ML estimates for possibly hypothetical materials (not simulated directly):

Task: estimate the ML-r2SCAN+rVV10 result for Ra3Se2S (No. 164).
Answer: zero-point vibrational energy 18.1 meV atom⁻¹

Task: estimate the ML-r²SCAN result for Li3La(BO3)2 (No. 2).
Answer: zero-point vibrational energy 93 meV atom⁻¹

Task: estimate the ML-r²SCAN result for Li4ScSbO6 (No. 59).
Answer: zero-point vibrational energy 69.0 meV atom⁻¹

Q: What does ML-r2SCAN+rVV10 give for Sc3GaSn7O2F22 (P-1)?
A: The zero-point vibrational energy is 46.1 meV atom⁻¹.

Q: What does ML-r²SCAN give for LiErMo2O8 (No. 13)?
A: The zero-point vibrational energy is 71.0 meV atom⁻¹.

Q: What does ML-r²SCAN give for RaSr3Ru4O12 (No. 139)?
A: The zero-point vibrational energy is 55.9 meV atom⁻¹.

Q: What does ML-r²SCAN give for BiLiO3 (No. 14)?
A: The zero-point vibrational energy is 63.9 meV atom⁻¹.

Q: What does ML-r2SCAN+rVV10 give for BaErKSe3 (Cmcm)?
A: The zero-point vibrational energy is 21.4 meV atom⁻¹.